Surrogate-model predictions

Pu2C3-type Y2C3(110) grown on tetragonal Pr2O2Te(103) | ML-r2SCAN+rVV10 (remark: this method failed a lab check: work of separation) | ideal work of separation (W_sep): 1.38 J m⁻²
P6/mmm YB2(11-20) on Pa-3 CoS2(100) | ML-r2SCAN+rVV10 | ideal work of separation (W_sep): 3.02 J m⁻²
fcc Au(100) grown on tetragonal W2B(101) | ML-r2SCAN+rVV10 | ideal work of separation (W_sep): 3.57 J m⁻²
orthorhombic ZrSi(001) grown on hexagonal Hf(10-10) | ML-r2SCAN+rVV10 | ideal work of separation (W_sep): 3.71 J m⁻²
hexagonal WC(11-20) grown on rhombohedral As(0001) | ML-r2SCAN+rVV10 | ideal work of separation (W_sep): 1.82 J m⁻²
tetragonal BaMoO4(001) grown on tetragonal Ba2OTe(001) | ML-r2SCAN+rVV10 | ideal work of separation (W_sep): 0.39 J m⁻²
bcc W(110) grown on orthorhombic Ir2Si(100) | ML-r2SCAN+rVV10 | ideal work of separation (W_sep): 5.46 J m⁻²
P42/mnm IrO2(110) on Fm-3m Ag(100) | ML-r2SCAN+rVV10 | ideal work of separation (W_sep): 1.79 J m⁻²
tetragonal FeNi(001) grown on C40 TaGe2(0001) | ML-r2SCAN+rVV10 | ideal work of separation (W_sep): 3.9 J m⁻²
Ccce AuSn4(010) on I4/mmm TaNi2(001) | ML-r2SCAN+rVV10 | ideal work of separation (W_sep): 2.71 J m⁻²
hexagonal NiAs(10-10) grown on rhombohedral Bi2Se3(0001) | ML-r2SCAN+rVV10 (remark: this method failed a lab check: work of separation) | ideal work of separation (W_sep): 0.3 J m⁻²
hexagonal NiSb(0001) grown on orthorhombic CaAg(001) | ML-r2SCAN+rVV10 | ideal work of separation (W_sep): 2.38 J m⁻²